1. Al0.1875Ga0.8125As/Al0.9375Ga0.0625As on GaAs(001): ML-HSE06+SOC (remark: this method failed a lab check) hole barrier from Al0.1875Ga0.8125As into Al0.9375Ga0.0625As 0.44 eV
2. ZnS0.1875Se0.8125/Si interface (substrate: Si(001)): ML-HSE06+SOC (remark: this method failed a lab check) hole barrier from ZnS0.1875Se0.8125 into Si -0.58 eV
3. In0.625Al0.375P/AlAs0.9375Sb0.0625 on InP(001): ML-HSE06+SOC (remark: this method failed a lab check) hole barrier from In0.625Al0.375P into AlAs0.9375Sb0.0625 -0.23 eV
4. InAs0.8125P0.1875/In0.25Al0.75As0.8125Sb0.1875 interface (substrate: InP(001)): ML-HSE06+SOC (remark: this method failed a lab check) hole barrier from InAs0.8125P0.1875 into In0.25Al0.75As0.8125Sb0.1875 0.18 eV